Estimates, from a fitted model

For each compound: ML-estimated band gap [electron volts]; ML-estimated incompressibility [GPa]; ML-estimated volume per atom [Å³]; ML-estimated total thermal conductivity [W/m·K]; ML-estimated Debye temperature θ_D [K]
Be$_{0.2}$Cd$_{0.8}$Te (Pmn2$_1$): 1.91 45.2 30.9 1.55 174
KGeCl$_3$: 3.91 12.6 29.2 0.78 173
S$_{0.92}$O$_{0.08}$: 2.66 9.4 25.0 1.59 187
C2H5As3N4OCl4: 4.05 11.0 15.99 1.27 198
NaInGeO4: 3.95 93 13.03 4.33 408
AgGdTe$_2$: 1.10 43.8 29.2 0.88 178
Ni$_{0.4822}$V$_{0.0308}$Fe$_{2.462}$O$_4$: 1.96 193 10.24 7.8 543
In$_7$Tl$_2$Mg$_2$NaS$_{14}$: 2.37 47.2 22.9 1.09 233
CsTa0.92P2Nb0.08O8: 4.21 29.8 16.35 2.47 307
MoYbLiF$_6$: 2.87 63 12.78 2.18 330
Ga$_2$RbSbO$_5$: 3.84 47.0 16.58 1.86 288
CsIn6Bi3Se14: 1.26 27.6 28.9 0.52 171
Ga$_{0.05}$In$_{0.95}$As: 0.45 59 27.6 11.4 246
Ge$_{0.53}$TePb$_{0.47}$: 0.48 31.7 30.6 0.75 153
Li2VCuS4 (Fddd): 1.67 30.1 20.4 3.07 280
RbVCr3AsS9: 0.74 38.1 20.7 1.21 279
Ni$_3$Rb$_2$Se$_4$ (Ibam): 0.96 24.1 24.6 1.55 161
PrCsO$_2$: 3.97 72 20.4 1.68 271
Ca$_4$Sb$_2$Se: 1.42 42.8 29.4 1.39 277
Cs$_2$AsS$_5$O: 2.53 12.2 30.0 0.69 151
KBiTe2: 0.58 28.4 36.3 0.78 166
ScNb2NO5: 2.52 197 11.27 3.12 538
K$_2$PdCl$_{1.1}$Br$_{2.9}$ (P4/mmm): 1.70 13.5 32.4 1.01 156
In$_{0.3}$Rh$_{0.7}$Se: 0.63 109 19.06 2.61 264
BaAu$_2$Se$_2$: 2.19 32.3 28.1 0.78 118
SbSeO$_3$Li: 3.23 41.5 14.92 2.13 304
Li2CdSe1.2Te2.8Si: 2.03 35.9 27.5 1.22 194
SnIr$_{1.94}$Al$_{0.06}$S$_5$ (P2/m): 1.23 83 18.70 6.4 278
VFCl: 3.35 38.6 16.75 3.26 301
AlCsS$_2$: 4.70 21.5 29.9 1.49 187
Hf$_2$Sm$_2$O$_7$: 4.97 175 13.51 1.96 459
Sn1.03S0.2Te0.8: 0.33 38.4 30.4 1.09 193